Neither calculated nor measured, every value below is a machine-learned model's estimate of what the named method would find. Some random noise has been added.

In the ML-HSE06 hybrid DFT description of substitutional Mg adjacent to substitutional Ca in Ge (germanium), the binding energy Eb for neutral defects (positive means attraction) is 2.1 eV.
Modelling BaO-terminated barium zirconate (001) coated with copper (111), with boron at an areal density of 4.7 nm^-2 at the boundary (remark: this method failed a lab check: a work of adhesion's change between two substrates) with ML-r2SCAN+rVV10, one finds that the relaxed work of separation (cost per unit area of detaching the film, with the impurity on the more favourable face) is about 1.9 J m-2.
The ML-r2SCAN+rVV10 data give the relaxed film-substrate work of separation for the interface between copper (111) and Zr-terminated zirconium diboride (0001) containing sulfur impurities at 9.9e14 cm⁻² (remark: this method has passed no lab check, and failed one on pairs that react) as about 1.47 J m-2.
ML-r2SCAN meta-GGA | an interstitial nickel atom at the junction of barium monogermanide and silicon (111) (remark: an idealized interface) | interfacial segregation energy (energy at the preferred interface site, taking the semiconductor interior as zero) | -0.49 eV
In this work, the segregation energy (negative when the best interface site is more stable than a site inside the semiconductor) for phosphorus substituting for Si where hafnium oxide meets Si3Ge (001) (remark: an idealized interface; a learned potential made the glass) at the ML-r2SCAN meta-GGA level is about -0.6 eV.
Estimated complex binding energy (isolated defects minus complex) for neutral defects for the bromine-titanium pair (Br<sub>Se</sub>–Ti<sub>i</sub>) in 2H-WSe<sub>2</sub> (P6<sub>3</sub>/mmc) (ML-HSE06 hybrid DFT): 0.5 eV.
The short answer is that the ML-r2SCAN meta-GGA segregation energy (best interface site versus semiconductor bulk, negative values favour pile-up) for the Be_Si substitutional defect at the silicon (001) face beneath a layer of Au3Cu (remark: an idealized interface) is -1.9 eV.
This section concerns Ru on Y's site next to interstitial vanadium in cubic Y2O3 (Ia-3), whose complex binding energy (isolated defects minus complex) for neutral defects in ML-HSE06 hybrid DFT is 3.8 eV.
